Surrogate-model predictions

According to ML-predicted HSE06 hybrid DFT, the lutetium-magnesium pair (Lu_B–Mg_B) in hexagonal boron nitride (remark: shallow levels aren't counted) has a double donor level (2+/1+) above Ev of 0.27 eV.